CaMg3Te2O6 [Pa-3], at 300 K by ML-r²SCAN+U -> lattice thermal conductivity κL 4 W/(m K)
ZnGa4P4S [R3m], evaluated at temperature T = 300 K by ML-r2SCAN meta-GGA -> lattice thermal conductivity κL 33 W/(m K)
Rb4CaCl6 [R-3c], evaluated at temperature T = 300 K by ML-r²SCAN+rVV10 -> lattice thermal conductivity κL 0.6 W/(m K)
Pb2TiF8 [C2/m], evaluated at temperature T = 300 K by ML-r2SCAN meta-GGA -> lattice thermal conductivity κL 1.0 W/(m K)
Mg2ZnTe3 [Cc], evaluated at temperature T = 300 K by ML-r²SCAN+rVV10 -> lattice thermal conductivity κL 10 W/(m K)
Sr6Ca5ZnTe10Se2 [C2/m], at 300 K by ML-r²SCAN+rVV10 -> lattice thermal conductivity κL 1.9 W/(m K)
ordered FeI1.5Br1.5 [Pmn2_1], evaluated at temperature T = 300 K by ML-r²SCAN+U+rVV10 -> lattice thermal conductivity κL 0.9 W/(m K)
CsZn2(HPO4)(PO4) [P-1], evaluated at temperature T = 300 K by ML-r2SCAN meta-GGA -> lattice thermal conductivity κL 0.8 W/(m K)
Li2RhIrO8 [Cmmm], evaluated at temperature T = 300 K by ML-r2SCAN meta-GGA -> lattice thermal conductivity κL 9 W/(m K)
SrSm4AsPb2O11 [P2_1/m], evaluated at temperature T = 300 K by ML-r2SCAN meta-GGA -> lattice thermal conductivity κL 1.9 W/(m K)
ordered LaTa0.25Nb0.75O4 [Pmma], evaluated at temperature T = 300 K by ML-r2SCAN meta-GGA -> lattice thermal conductivity κL 2.4 W/(m K)
RbBiO2 [C2/c], evaluated at temperature T = 300 K by ML-r2SCAN meta-GGA -> lattice thermal conductivity κL 2.0 W/(m K)